ML estimates:

As4 Si3 [P-43m, cubic] was studied in ML-r2SCANh, of the electrons alone, at long wavelengths, where its birefringence δ equals 0.00.
Within ML-r2SCAN+rVV10, Al(111) on MgCO3(10−14) (calcite structure) is found to have an interfacial distance of 2.5 Å.
Sc35Te6Ru10O4 [Pmmm] was studied in ML-r²SCAN, where its spin polarisation of the current equals 1 %.
Within ML-r2SCAN+rVV10, Ru1 Sr3 [Cmcm, orthorhombic] is found to have a solar-weighted absorptance of an optically thick sample of 45 %.